| Compound | Theory | Remark | Predicted Tauc band gap [eV] |
|---|---|---|---|
| amorphous In$_{2}$O$_{3}$-SnO$_{2}$-Ga$_{2}$O$_{3}$-WO$_{3}$ (molar ratio 23.5:47:10.7:18.8) | ML-r2SCAN with HSE06's shift | a learned potential made the glass; this method failed a lab check | 3.16 |
| amorphous Ta$_{2}$O$_{5}$-TiO$_{2}$-Nb$_{2}$O$_{5}$-SiO$_{2}$ (molar ratio 33.8:40.3:10.1:15.8) | ML-r2SCAN with HSE06's shift | a learned potential made the glass; this method failed a lab check | 4.33 |
| amorphous SiO$_{2}$-ZrO$_{2}$-TiO$_{2}$ (32 mol% ZrO$_{2}$ and 4 mol% TiO$_{2}$, balance SiO$_{2}$) | ML-r2SCAN with HSE06's shift | a learned potential made the glass; this method failed a lab check | 5.29 |
| amorphous B$_{0.49}$Si$_{0.25}$Ca$_{0.26}$O$_{0.91}$N$_{0.39}$ | ML-r2SCAN with HSE06's shift | a learned potential made the glass; this method failed a lab check | 5.31 |
| amorphous Sn14As12Ge8Se66 | ML-r2SCAN with HSE06's shift | a learned potential made the glass; this method failed a lab check | 1.33 |
| amorphous As47In10Se43 | ML-r2SCAN with HSE06's shift | a learned potential made the glass; this method failed a lab check | 1.22 |
| amorphous Ge52Y37Co11 oxynitride with 37% N | ML-r2SCAN with HSE06's shift | a learned potential made the glass; this method failed a lab check | 3.54 |
| amorphous ZrO$_{2}$-MgO (molar ratio 71:29) | ML-r2SCAN with HSE06's shift | a learned potential made the glass; this method failed a lab check | 5.25 |
| amorphous Ta38La35Y21Si6 oxide | ML-r2SCAN with HSE06's shift | a learned potential made the glass; this method failed a lab check | 5.14 |
| amorphous Zn$_{44}$In$_{37}$S$_{19}$ | ML-r2SCAN with HSE06's shift | a learned potential made the glass; this method failed a lab check | 0.88 |
| amorphous Zr32Hf27Sc25Ba16 oxide | ML-r2SCAN with HSE06's shift | a learned potential made the glass; this method failed a lab check | 5.31 |
| amorphous SnO$_{2}$-ZnO-GeO$_{2}$ (molar ratio 54:27:19) | ML-r2SCAN with HSE06's shift | a learned potential made the glass; this method failed a lab check | 2.42 |
| amorphous Ge$_{46}$Se$_{32}$Te$_{22}$ | ML-r2SCAN with HSE06's shift | a learned potential made the glass; this method failed a lab check | 0.64 |
| amorphous B52Cu32Si16 oxide | ML-r2SCAN with HSE06's shift | a learned potential made the glass; this method failed a lab check | 4.64 |
| amorphous Nb52W41Ti7 oxide | ML-r2SCAN with HSE06's shift | a learned potential made the glass; this method failed a lab check | 4.01 |
| amorphous SiO$_{2}$-ZrO$_{2}$-PbO (molar ratio 61:31:8) | ML-r2SCAN with HSE06's shift | a learned potential made the glass; this method failed a lab check | 5.48 |
| amorphous La$_{2}$O$_{3}$-Al$_{2}$O$_{3}$-ZrO$_{2}$-SiO$_{2}$ (molar ratio 53:20.9:20.9:5.2) | ML-r2SCAN with HSE06's shift | a learned potential made the glass; this method failed a lab check | 5.36 |
| amorphous Si$_{45}$Te$_{41}$Ag$_{14}$ | ML-r2SCAN with HSE06's shift | a learned potential made the glass; this method failed a lab check | 0.59 |
| amorphous La$_{2}$O$_{3}$-MgO-HfO$_{2}$ (molar ratio 36.1:43.5:20.4) | ML-r2SCAN with HSE06's shift | a learned potential made the glass; this method failed a lab check | 5.19 |
| amorphous Se$_{54}$Ge$_{41}$Sb$_{5}$ | ML-r2SCAN with HSE06's shift | a learned potential made the glass; this method failed a lab check | 1.10 |
| amorphous Bi$_{0.89}$W$_{0.11}$O$_{0.98}$N$_{0.46}$ | ML-r2SCAN with HSE06's shift | a learned potential made the glass; this method failed a lab check | 2.45 |
| amorphous Si$_{0.65}$Al$_{0.35}$O$_{0.73}$N$_{0.73}$ | ML-r2SCAN with HSE06's shift | a learned potential made the glass; this method failed a lab check | 5.14 |
| amorphous Si$_{0.91}$P$_{0.09}$O$_{0.7}$N$_{0.89}$ | ML-r2SCAN with HSE06's shift | a learned potential made the glass; this method failed a lab check | 5.03 |
| amorphous Sr53Ge10Se15Te22 | ML-r2SCAN with HSE06's shift | a learned potential made the glass; this method failed a lab check | 1.91 |
| amorphous As19B30Se51 | ML-r2SCAN with HSE06's shift | a learned potential made the glass; this method failed a lab check | 2.06 |
| amorphous La$_{2}$O$_{3}$-HfO$_{2}$-Ga$_{2}$O$_{3}$ (molar ratio 31:59.2:9.9) | ML-r2SCAN with HSE06's shift | a learned potential made the glass; this method failed a lab check | 5.34 |
| amorphous Si62Ni25Al13 oxide | ML-r2SCAN with HSE06's shift | a learned potential made the glass; this method failed a lab check | 5.21 |
| amorphous Sb$_{44}$Se$_{31}$Si$_{25}$ | ML-r2SCAN with HSE06's shift | a learned potential made the glass; this method failed a lab check | 0.61 |
| amorphous Al71Zr21Nb8 oxide | ML-r2SCAN with HSE06's shift | a learned potential made the glass; this method failed a lab check | 4.63 |
| amorphous As36Ge10Se54 | ML-r2SCAN with HSE06's shift | a learned potential made the glass; this method failed a lab check | 1.54 |
| amorphous BaO-SiO$_{2}$-MgO (molar ratio 35:35:30) | ML-r2SCAN with HSE06's shift | a learned potential made the glass; this method failed a lab check | 5.52 |
| amorphous Te$_{48}$S$_{46}$As$_{6}$ | ML-r2SCAN with HSE06's shift | a learned potential made the glass; this method failed a lab check | 0.76 |